Estimated by a model fitted to DFT

crystal, symmetry, system, theory, remark, result
θ-Al2O3, -, Cr_i-Si_Al pair, ML-HSE, -, binding energy (positive if they attract) (Si_Al(+1) + Cr_i(+3) → Si_Al–Cr_i(+4)) -1.35 eV
zinc-blende CdTe, F-43m, Hf on Cd's site next to Ti on Cd's site, ML-estimated HSE, -, binding energy (positive if they attract) (between neutral defects) 0.17 eV
tetragonal ZrO2, P42/nmc, "Zr-vacancy-assisted migration of Zr-site Nb, 3- charge state", ML-r²SCAN, -, migration barrier 3.31 eV
orthorhombic YF3, Pnma, "F-vacancy-assisted migration of F-site S, neutral charge state", surrogate r²SCAN, -, migration barrier 1.16 eV
zinc-blende InP, -, Mg_In-B_In pair, ML-estimated HSE, -, binding energy (positive if they attract) (between neutral defects) 0.02 eV
bulk 2H-WSe2, P63/mmc, "Ta_i migration, neutral charge state", estimated HSE, -, migration barrier 1.8 eV
diamond-cubic Si, Fd-3m, "Si-vacancy-assisted migration of Si-site Li, neutral charge state", surrogate HSE, -, migration barrier 1.47 eV
wurtzite BeO, P63mc, "Re_i migration, 1+ charge state", surrogate HSE, -, migration barrier 1.76 eV
zircon (ZrSiO4), -, N_O-Mn_Si pair, ML-HSE, -, binding energy (positive if they attract) (Mn_Si(-1) + N_O(-1) → Mn_Si–N_O(-2)) -0.27 eV
monoclinic HfO2, P21/c, N_i-Be_Hf pair, surrogate HSE, -, binding energy (positive if they attract) (Be_Hf(-2) + N_i(-3) → Be_Hf–N_i(-5)) -0.75 eV
zircon-type HfSiO4, I41/amd, "O-vacancy-assisted migration of O-site P, 3+ charge state", ML-estimated r²SCAN, -, migration barrier 2.48 eV
α-quartz SiO2, P3221, Si_i-Mg_Si pair, estimated HSE, -, binding energy (positive if they attract) (between neutral defects) 8.43 eV
BN, F-43m, Cl on N's site next to Li on B's site, surrogate HSE, shallow levels aren't counted, transition level below conduction band (+1/0) 4.67 eV
HfZrO4, Pc, "Mn_i-Be_Zr pair, atomically ordered alloy", ML-predicted HSE, shallow levels aren't counted, transition level above valence band (+2/+1) 2.22 eV
zincite (ZnO), -, Na_Zn-Fe_Zn pair, ML-predicted HSE, -, binding energy (positive if they attract) (Fe_Zn(+1) + Na_Zn(-1) → Fe_Zn–Na_Zn(0)) 0.63 eV
CuAu-I ordered InGaAs2, P-4m2, "W on In's site next to a vacancy of Ga, an ordered alloy", ML-estimated HSE, -, binding energy (positive if they attract) (W_In(+1) + v_Ga(-1) → W_In–v_Ga(0)) 1.52 eV